Rough figures, taken from calculations and perturbed at random

{"formula": "baddeleyite-type HfO2", "case": "1NN complex of C at a site normally held by O with one Sr atom in place of a host Hf atom", "xc": "approximate HSE06", "remark": "C_O–Sr_Hf(+4) may not be converged; the host may rearrange around C_O(+6); C_O(+6) may not be converged; the host may rearrange around Sr_Hf(+2)", "complex binding energy with E_F at the host's own trapped hole's level [eV]": 0.2}
{"formula": "wurtzite BeO", "sg": "P63mc", "case": "B substituting for Be next to a vacant O site", "xc": "approximate HSE06", "remark": "B_Be–v_O can rearrange into a lower defect", "binding energy evaluated at the valence band's top [eV]": -1.43}
{"formula": "alpha-Al2O3", "sg": "R-3c", "case": "H interstitial in the first coordination shell of C occupying one O site", "xc": "approximate HSE06", "binding energy (positive if they attract) (C_O(0) + H_i(+1) → C_O–H_i(+1)) [eV]": 1.02}
{"formula": "diamond cubic Si", "sg": "Fd-3m", "case": "nearest-neighbour pair of substitutional B on the Si site and Sn at a site normally held by Si", "xc": "approximate HSE06", "binding energy for all-neutral constituents [eV]": -0.08}
{"formula": "zinc-blende GaAs", "sg": "F-43m", "case": "substitutional Se on the As site in the first coordination shell of Be substituting for Ga", "xc": "approximate HSE06", "binding energy (positive if they attract) (Be_Ga(-1) + Se_As(+1) → Be_Ga–Se_As(0)) [eV]": 0.39}
{"formula": "β-Ga2O3", "sg": "C2/m", "case": "Hf on Ga's site next to Mg on Ga's site", "xc": "approximate HSE06", "binding energy (positive if they attract) (between neutral defects) [eV]": 3.91}
{"formula": "w-AlN", "case": "Ca_Al substitutional defect directly beside the Li_Al substitutional defect", "xc": "approximate HSE06", "binding energy in the neutral charge state [eV]": 1.39}
{"formula": "hafnon, HfSiO4", "case": "H at an interstitial site as a nearest neighbour of one H atom in an interstitial position", "xc": "approximate HSE06", "stabilization energy of the pair in H_i(-1) + H_i(-1) → H_i–H_i(-2) [eV]": 0.21}
{"formula": "bixbyite In2O3", "case": "Sn on the In sublattice directly beside an interstitial H atom", "xc": "approximate HSE06", "binding energy, neutral complex from neutral partners [eV]": 0.06}
{"formula": "4H-SiC", "case": "P_Si-F_i complex", "xc": "approximate HSE06", "binding energy (positive if they attract) (P_Si(+1) + F_i(+1) → P_Si–F_i(+2)) [eV]": -0.68}
{"formula": "Ge-I", "case": "nearest-neighbor pair of a F_i interstitial and a B_Ge substitution", "xc": "approximate HSE06", "binding energy evaluated at the conduction band's bottom [eV]": -0.27}
{"formula": "HfZrO4", "sg": "Pc", "case": "Ta on Hf's site next to interstitial O, an ordered alloy", "xc": "approximate HSE06", "energy lowering upon pairing, Ta_Hf(+1) + O_i(-2) → Ta_Hf–O_i(-1) [eV]": 0.58}